Estimates, from a fitted model

# ML-estimated electrical resistivity [μΩ cm]; ML-estimated bulk modulus [gigapascals]; ML-estimated Debye temperature θ_D [kelvin]
SrFe2Sn9 | 149 62 225
Tm0.98Gd0.02 | 84 45.8 195
NOs3 | 34.2 378 369
Zn2InC | 41.1 94 309
Cd3WC3 | 68 119 313
BaCr2Sn2 [I4/mmm] | 170 47.0 218
Er0.32Tb0.68As | 70 85 297
Hf8Se7 [P-3m1] | 121 113 285
DyFe2Ge23Sn3 | 100 77 298
YbNi3 | 51 141 299
HoB2Ru2C | 61 220 389
Ni0.84Sb0.16 | 33.4 177 345
Sc3Se4 | 71 66 315
YbRhSi3 | 66 120 335
MnPdO2 | 13.9 153 392
NdNi0.648S0.072Bi2.14 | 93 71 180
Mo2SC | 50 238 505
Al5Sb3 | 34.0 57 274
Mn2AlC | 91 137 589
Ti0.2B0.8 | 25.3 239 1163
MgNiSb | 13.8 91 349
ZrPdSi | 194 171 440
YbAg2B2 | 35.9 117 272
Mn3Ga4 | 141 90 342
SnNi2 | 27.4 156 309
Al0.0596TaC0.9344 | 51 321 547
DyFe2Si2 | 87 132 422
Tm2MgTi2Si4 | 70 102 430
HoFe2C2 | 118 150 446
YPb | 35.9 60 210
Pt5SiB2 | 45.3 245 240
Mo0.68Ta0.32 | 10.3 253 363